* orthorhombic RbOHF [#19]: ML-DFT-r2SCAN electron band mass 0.9 mₑ
* orthorhombic CdTe$_{2}$ [#58], (101)-oriented surface: ML-r2SCAN+rVV10 ionization potential 4.9 eV